Estimated by a model fitted to DFT

Compound	Symmetry	System	Functional	Remark	Result
fluorite-type CaF₂	-	diffusion of fluorine-site nitrogen via fluorine vacancies, -1 charge state	estimated r2SCAN meta-GGA	-	migration barrier 1.41 eV
Ga1 Sb1	-	carbon–vacancy complex (C_Sb–v_Sb)	ML-HSE06 hybrid DFT	shallow levels aren't counted	E(2−/0) - E_VBM 0.6 eV
HfO2	Pca21	Nb on Hf's site next to Si on Hf's site	surrogate HSE06 hybrid DFT	shallow levels aren't counted	E(3−/2−) - E_VBM 5.23 eV
θ-Al₂O₃	-	diffusion of oxygen-site iodine via oxygen vacancies, +1 charge state	ML-estimated r2SCAN meta-GGA	-	migration barrier 4.24 eV
beta-Si₃N₄	-	zirconium–lithium complex (Zr_Si–Liᵢ)	ML-HSE06 hybrid DFT	-	binding energy Eb for (Zr_Si-Liᵢ)³⁻ formed from Zr_Si²⁻ + Liᵢ⁻ (energy cost of separating the pair) 0.29 eV
4H-SiC	P63mc	Ba on C's site next to a vacancy of Si	surrogate HSE06 hybrid DFT	shallow levels aren't counted	acceptor ionization energy (−/0) 1.83 eV
cuprite (Cu₂O)	-	silicon–silicon complex (Si_Cu–Si_Cu)	ML-HSE06 hybrid DFT	-	binding energy Eb for EF at the VBM (energy cost of separating the pair) -0.37 eV
β-Ga₂O₃	-	boron–sulfur complex (B_Ga–S_O)	ML-HSE06 hybrid DFT	shallow levels aren't counted	E(2+/4+) - E_VBM 1.43 eV
monoclinic ordered Hf₀.₅Zr₀.₅O₂	Pc	nitrogen–vacancy complex (N_O–v_Hf), compositionally ordered alloy	ML-HSE06 hybrid DFT	-	binding energy Eb for Fermi level at the host's own trapped hole's level (energy cost of separating the pair) 3.7 eV
As1 Ga1	-	gallium–fluorine complex (Ga_As–Fᵢ)	surrogate HSE06 hybrid DFT	shallow levels aren't counted	E(3−/2−) - E_VBM 1.26 eV
zinc-blende BAs	-	chlorine–gallium complex (Cl_As–Ga_B)	estimated HSE06 hybrid DFT	shallow levels aren't counted	E(+/2+) - E_VBM 0.63 eV
Ga1 N1	-	aluminum–zirconium complex (Al_Ga–Zr_Ga)	ML-estimated HSE06 hybrid DFT	-	binding energy Eb for EF at the CBM (energy cost of separating the pair) 0.01 eV
Si	-	fluorine–silicon complex (Fᵢ–Siᵢ)	ML-predicted HSE06 hybrid DFT	shallow levels aren't counted	E(−/+) - E_VBM 0.96 eV
sinoite (Si₂N₂O)	-	barium–gallium complex (Ba_Si–Ga_Si)	ML-predicted HSE06 hybrid DFT	shallow levels aren't counted	E(+/2+) - E_VBM 0 eV
quartz-type GeO₂	-	aluminum–silicon complex (Al_Ge–Si_Ge)	ML-predicted HSE06 hybrid DFT	-	binding energy Eb for (Al_Ge-Si_Ge)⁻ formed from Al_Ge⁻ + Si_Ge⁰ (energy cost of separating the pair) -0.02 eV
α-quartz SiO₂	P3₂21	barium–beryllium complex (Ba_Si–Be_Si)	estimated HSE06 hybrid DFT	shallow levels aren't counted	E(3−/2−) - E_VBM 5.02 eV
zinc-blende Si₀.₅Ge₀.₅	F4̄3m	boron–beryllium complex (B_Ge–Beᵢ), compositionally ordered alloy	ML-estimated HSE06 hybrid DFT	shallow levels aren't counted	E_CBM - E(−/+) 0.45 eV
InGaZnO4	P2/m	Ca on Zn's site next to S on O's site, an ordered alloy	estimated HSE06 hybrid DFT	-	binding energy Eb for (Ca_Zn-S_O)⁴⁺ formed from Ca_Zn⁰ + S_O⁴⁺ (energy cost of separating the pair) 0.26 eV
zinc-blende ZnS	-	diffusion of zinc-site titanium via zinc vacancies, neutral	surrogate r2SCAN meta-GGA	-	migration barrier 1.55 eV
tetragonal SnO	-	hafnium interstitial migration, +4 charge state	ML-HSE06 hybrid DFT	-	migration barrier 1.28 eV
Mg1 O1	-	diffusion of oxygen-site arsenic via oxygen vacancies, -1 charge state	ML-predicted HSE06 hybrid DFT	-	migration barrier 4.76 eV
h-BN	P6₃/mmc	niobium–oxygen complex (Nb_B–O_N)	ML-predicted HSE06 hybrid DFT	-	binding energy Eb for neutral pair from neutral constituents (energy cost of separating the pair) 2.75 eV
hexagonal La2O3	P-3m1	Y on La's site next to interstitial Li	estimated HSE06 hybrid DFT	shallow levels aren't counted	E(0/+) - E_VBM 5.04 eV
ZnTe	F-43m	Bi migration by the interstitial mechanism, zinc-blende, charge +1	estimated HSE06 hybrid DFT	-	migration barrier 1.01 eV
YF3	Pnma	Hf migration by the interstitial mechanism, orthorhombic, charge +4	surrogate r2SCAN meta-GGA	-	migration barrier 2.39 eV
O1 Zn1	-	zirconium–hydrogen complex (Zr_Zn–Hᵢ)	surrogate HSE06 hybrid DFT	-	binding energy Eb for (Zr_Zn-Hᵢ)⁺ formed from Zr_Zn²⁺ + Hᵢ⁺ + 2 e⁻ (energy cost of separating the pair) -0.37 eV
C	Fd-3m	Be migration by the interstitial mechanism, diamond-cubic, charge +2	ML-predicted HSE06 hybrid DFT	-	migration barrier 1.16 eV
Al1 N1	-	phosphorus interstitial migration, +1 charge state	ML-estimated HSE06 hybrid DFT	-	migration barrier 1.27 eV
2H-WS₂	P6₃/mmc	chlorine–phosphorus complex (Cl_S–P_W)	ML-HSE06 hybrid DFT	-	binding energy Eb for (Cl_S-P_W)⁰ formed from Cl_S⁺ + P_W⁻ (energy cost of separating the pair) 0.94 eV
Ga1 P1	-	chlorine–hydrogen complex (Cl_P–Hᵢ)	estimated HSE06 hybrid DFT	-	binding energy Eb for neutral pair from neutral constituents (energy cost of separating the pair) 1.88 eV
tetragonal ZrO₂	-	antimony interstitial migration, +5 charge state	ML-predicted r2SCAN meta-GGA	-	migration barrier 2.83 eV
cubic Y₂O₃	-	chlorine–yttrium complex (Cl_O–Yᵢ)	surrogate HSE06 hybrid DFT	-	binding energy Eb for neutral pair from neutral constituents (energy cost of separating the pair) 0.76 eV